Values estimated by a neural network (not first-principles results):

1. 1L MoS$_{2}$ on a NiSi$_{2}$ (110) electrode: ML-r²SCAN+rVV10 with HSE06 band edges (remark: this method failed a lab check) electron barrier 0.73 eV
2. SrZrO3/AgTaO3 on SrTiO3(001): an ML model of a dielectric-dependent hybrid + SOC (remark: this method failed a lab check) hole barrier from the first layer into the second -0.99 eV